Surrogate-model predictions

α-Al2O3 (R-3c), C_Al-Ni_i complex; ML-estimated HSE06; stabilization energy of the pair in C_Al(-3) + Ni_i(-1) → C_Al–Ni_i(-4) 3.74 eV
diamond (C), interstitial Be beside Ge replacing a C atom; estimated HSE06; binding energy of the 0 complex 0.07 eV